Machine-learning estimates, not calculations

We ran surrogate HSE06 on a Fe–Zr defect pair (Fe_Hf–Zr_Hf) in monoclinic hafnium oxide (remark: shallow levels aren't counted) and found that its (0/-) defect level above the top of the valence band is 1.14 eV.